Estimates for ideal, clean interfaces

## P213 PtAl(110) on Pnma NiSi(001)
estimated r2SCAN+rVV10 results
work of separation: 3.3 J/m^2

## ErAs(100)/Rh2P(110) interface
estimated r2SCAN+rVV10 results
work of separation: 2 J/m^2

## Nb3Si2(110)/HfB2(0001) interface
estimated r2SCAN+rVV10 results
work of separation: 4.7 J/m^2

## Bi2TeO6(010)/YScO3(100) interface
estimated r2SCAN+rVV10 results
work of separation: 1.9 J/m^2

## Bi(0001) on LiTaO3(11−20) (lithium niobate structure)
estimated r2SCAN+rVV10 results
remark: this method failed a lab check: a work of adhesion's change between two substrates
work of separation: 0.3 J/m^2

## P21/c NdSe2(100) on P4/nmm AgLaOS(001)
estimated r2SCAN+rVV10 results
work of separation: 1.1 J/m^2

## Cmmm Ta5B6(010) on I4/mmm XeF2(101)
estimated r2SCAN+rVV10 results
remark: this method failed a lab check: work of separation
work of separation: 2.8 J/m^2

## YGe3(010)/NbIr3(111) interface
estimated r2SCAN+rVV10 results
work of separation: 4 J/m^2

## BaNb2O6(001)/KLaO2(0001) interface
estimated r2SCAN+rVV10 results
work of separation: 1.1 J/m^2

## Pt5Se4(001)/YPt2(111) interface
estimated r2SCAN+rVV10 results
work of separation: 2.8 J/m^2

## PrPt2(100)/SnF3(100) interface
estimated r2SCAN+rVV10 results
remark: this method failed a lab check: work of separation
work of separation: 2.7 J/m^2

## P6/mmm LaGa2(0001) on Fd-3m LaRu2(100)
estimated r2SCAN+rVV10 results
work of separation: 2.9 J/m^2

## BaCu2O2(100)/MgPSe3(0001) interface
estimated r2SCAN+rVV10 results
work of separation: 0.6 J/m^2

## Ti(10-10)/PdCoO2(01-15) interface
estimated r2SCAN+rVV10 results
work of separation: 5.7 J/m^2

## TiAl3(001)/Ca2Ga2O5(110) interface
estimated r2SCAN+rVV10 results
remark: this method failed a lab check: work of separation
work of separation: 1.5 J/m^2

## Re(10-11)/Cu(100) interface
estimated r2SCAN+rVV10 results
work of separation: 4.2 J/m^2

## Mo3Al2C(110)/RuB2(110) interface
estimated r2SCAN+rVV10 results
work of separation: 4.1 J/m^2

## NiAl(111)/Ti3SiC2(0001) interface
estimated r2SCAN+rVV10 results
work of separation: 4.4 J/m^2

## HoTl(100)/MnIr(110) interface
estimated r2SCAN+rVV10 results
work of separation: 3.8 J/m^2

## Pm-3m HoTl(110) on Pm-3m BaNbO3(100)
estimated r2SCAN+rVV10 results
work of separation: 2.4 J/m^2

## RbO(001)/LiAlSi(110) interface
estimated r2SCAN+rVV10 results
work of separation: 0.3 J/m^2

## ScPt3(110)/KZnF3(100) interface
estimated r2SCAN+rVV10 results
remark: this method failed a lab check: work of separation
work of separation: 1.7 J/m^2

## VIr3(110)/Ca3AsN(100) interface
estimated r2SCAN+rVV10 results
remark: this method failed a lab check: work of separation
work of separation: 2.6 J/m^2

## CoGa(111)/Ta3AlC2(0001) interface
estimated r2SCAN+rVV10 results
work of separation: 5 J/m^2